Machine-learning estimates, not calculations

Compound	Symmetry	Case	Theory	Remark	(+4/+2) defect level above the top of the valence band [eV]
monoclinic HfO2	P21/c	Al on Hf's site next to As on O's site	ML-HSE06	shallow levels aren't counted	2.06